formula, symmetry, case, theory, remark, result
P4/mmm NbIr(101) on I4/mmm Na3PaF8(110), -, -, ML-r2SCAN+rVV10 with HSE06 band edges, this method failed a lab check, Ec − EF at the interface 0.65 eV
orthorhombic W3Ni5Ta14(010) slab, Cmmm, -, ML-r2SCAN+rVV10, -, work function 4.47 eV
Al0.875Ga0.125As0.9375P0.0625–Sn0.0625Si0.9375 heterointerface on a (001) Si0.5625Ge0.4375 substrate, -, -, ML-HSE06 with spin–orbit coupling, this method failed a lab check, valence-band edge of Al0.875Ga0.125As0.9375P0.0625 above that of Si0.9375Sn0.0625 -0.32 eV
a-Zn-Ga-P-O (cation ratio Zn:Ga:P = 62:23:15), -, -, ML-r2SCAN+rVV10, a learned potential made the glass, mass density 4.83 g/cm^3
LaAuPt4Zn4, P4/m, -, ML-DFT (r2SCAN), -, estimated bandgap energy 0.00 eV
Nb(110) [Im-3m] on top of Ba3GeO(010) [Pnma], -, -, ML-r2SCAN+rVV10, this method failed a lab check, ideal work of separation 1.44 J/m2
In0.125Al0.5Ga0.375As/Al0.75Ga0.25Sb on GaSb(001), -, -, ML-HSE06 with spin–orbit coupling, this method failed a lab check, conduction-band edge of Al0.75Ga0.25Sb above that of In0.125Al0.5Ga0.375As 0.81 eV
a-Bi-Ge-Ca-O (cation ratio Bi:Ge:Ca = 71:19:10), -, -, ML-DFT (r2SCAN), a learned potential made the glass, static dielectric constant 21.6
orthorhombic MgGeN2(100) slab, Pna21, from the bulk band edges, ML-DFT (r2SCAN), -, valence band maximum below the vacuum level 5.83 eV
"Cu3Au(100) [Pm-3m]/ZnCN2(110) [I-42d] contact, lattice match 2", -, -, ML-r2SCAN+rVV10 with HSE06 band edges, this method failed a lab check, Ec − EF at the interface 2.63 eV
tetragonal AgNdAs2, P4/nmm, -, ML-DFT (r2SCAN), 4f levels left out, estimated bandgap energy 0.00 eV
CdGeAs2, I-42d, "Cu on Cd's site, in the growth that favours it most", ML-r2SCAN+rVV10 with HSE06 band edges, further charges may be stable, energy of defect formation with the Fermi level at the gap centre 0.48 eV
"amorphous hafnium-hydrogen (54 at.% Hf and 46 at.% H, 1.951 g/cc)", -, -, ML-DFT (r2SCAN), a learned potential made the glass, static dielectric constant 15.5
rhombohedral Sn4Ni4Ga9Pu3Y3, R3m, -, ML-DFT (r2SCAN), -, intraband plasma frequency 1.63 eV
Li2SiSn, P4/mmm, -, ML-DFT (r2SCAN), -, bulk modulus K 48.4 GPa
Mo2C(101) [Pbcn]/BaAu2P4(001) [Fddd] contact, -, -, ML-r2SCAN+rVV10 with HSE06 band edges, this method failed a lab check, Ec − EF at the interface 0.37 eV